Approximate values: calculated results with some random noise added.

For a system consisting of a boron–sulfur defect pair (B(Ga)–S(As)) in GaAs, the approximate HSE06 binding energy of the complex (energy cost of separating the pair) for neutral pair from neutral constituents is about -0.10 eV.
The approximate HSE06 value of the binding energy of the complex (energy cost of separating the pair) for neutral pair from neutral constituents for a fluorine–silicon defect pair (F(O)–Si(Ga)) in monoclinic Ga₂O₃ is about -0.72 eV.
For a tin–sodium defect pair (Sn(Si)–Naᵢ) in low quartz (SiO₂), approximate HSE06 gives the binding energy of the complex (energy cost of separating the pair) for neutral pair from neutral constituents as about 2.73 eV.
What does approximate HSE06 give for the binding energy of the complex (energy cost of separating the pair) for neutral pair from neutral constituents of an indium–tin defect pair (In(Hf)–Sn(Hf)) in monoclinic HfO₂ (P2₁/c)? about 0.06 eV.
Approximate HSE06 puts the binding energy of the complex (energy cost of separating the pair) for neutral pair from neutral constituents for Mg on B's site next to a vacancy of B in BN (F-43m) (remark: Mg_B–v_B(0) can rearrange into a lower defect; Mg_B–v_B can rearrange into a lower defect) at about 1.77 eV.
The value we adopt for the approximate HSE06 binding energy of the complex (energy cost of separating the pair) for neutral pair from neutral constituents of a carbon–yttrium defect pair (C(O)–Y(Zr)) in monoclinic ZrO₂ (P2₁/c) is about 3.3 eV.
According to approximate HSE06, the binding energy of the complex (energy cost of separating the pair) for neutral pair from neutral constituents for a lithium–lithium defect pair (Li(Ga)–Liᵢ) in monoclinic Ga₂O₃ equals about 3.88 eV.
Based on approximate HSE06, the binding energy of the complex (energy cost of separating the pair) for neutral pair from neutral constituents for a zinc–vacancy defect pair (Zn(Ga)–v(Ga)) in GaSb (remark: the host may rearrange around Zn_Ga–v_Ga(0)) is estimated at about 0.11 eV.
Here the binding energy of the complex (energy cost of separating the pair) for neutral pair from neutral constituents for an arsenic–carbon defect pair (As(Ge)–C(Ge)) in Ge is given by approximate HSE06 as -0.9 eV.
For the binding energy of the complex (energy cost of separating the pair) for neutral pair from neutral constituents for a carbon–tantalum defect pair (C(S)–Ta(W)) in 2H-WS₂, the approximate HSE06 value is about 0.0 eV.
Density functional theory with approximate HSE06 puts the binding energy of the complex (energy cost of separating the pair) for neutral pair from neutral constituents for Mg on Ti's site next to Na on Sr's site in tetragonal SrTiO3 (I4/mcm) (remark: sensitive to the host's soft mode; the perfect host can distort, which the reference lacks; the host may rearrange around Mg_Ti–Na_Sr(0); the host may rearrange around Mg_Ti(0)) at about 0.14 eV.
